Machine-learning estimates, not calculations

compound; space group; system; method; remark; result
bixbyite In2O3; -; tellurium–fluorine defect pair (Te_O–F_O); ML-hybrid DFT (HSE06); shallow levels aren't counted; transition level above valence band (+7/+5) 0.38 eV
zinc-blende AlAs; F-43m; Ge on Al's site next to interstitial N; ML-predicted hybrid DFT (HSE06); shallow levels aren't counted; transition level below conduction band (+1/0) 1.73 eV
θ-Al2O3; -; fluorine–bromine defect pair (F_i–Br_O); estimated hybrid DFT (HSE06); -; binding energy (positive if they attract) (Br_O(+2) + F_i(+1) → Br_O–F_i(+3)) 0.74 eV
zinc-blende CdTe; F-43m; vacancy of Te next to interstitial vanadium (V, which isn't a vacancy); ML-predicted hybrid DFT (HSE06); -; binding energy (positive if they attract) (Fermi level at the conduction band's bottom) 0.85 eV
fluorite CaF2; -; vacancy–molybdenum defect pair (v_Ca–Mo_Ca); surrogate hybrid DFT (HSE06); -; binding energy (positive if they attract) (Mo_Ca(+2) + v_Ca(-2) → Mo_Ca–v_Ca(0)) 1.71 eV
zinc-blende GaAs; F-43m; Mg on Ga's site next to Mg on Ga's site; ML-estimated hybrid DFT (HSE06); -; binding energy (positive if they attract) (Mg_Ga(-1) + Mg_Ga(-1) → Mg_Ga–Mg_Ga(-2)) -0.32 eV
diamond cubic Si; -; vacancy–fluorine defect pair (v_Si–F_Si); ML-estimated hybrid DFT (HSE06); shallow levels aren't counted; transition level below conduction band (+1/0) 0.34 eV
low quartz (SiO2); -; calcium–carbon defect pair (Ca_Si–C_O); ML-hybrid DFT (HSE06); -; binding energy (positive if they attract) (Fermi level at mid-gap) 2.52 eV
cubic Y2O3; Ia-3; F on O's site next to Ga on O's site; estimated hybrid DFT (HSE06); shallow levels aren't counted; transition level above valence band (+2/+1) 2.77 eV
Ir; Fm-3m; boron–vacancy pair moving on the iridium sublattice, fcc; surrogate DFT (r2SCAN); -; migration barrier 1.56 eV
cubic diamond (C); -; carbon–silicon defect pair (C_i–Si_C); surrogate hybrid DFT (HSE06); -; binding energy (positive if they attract) (Si_C(0) + C_i(-2) → Si_C–C_i(-2)) 2.79 eV
HfO2; Pca21; rhenium–lanthanum defect pair (Re_Hf–La_Hf); estimated hybrid DFT (HSE06); shallow levels aren't counted; transition level above valence band (-3/-4) 5.35 eV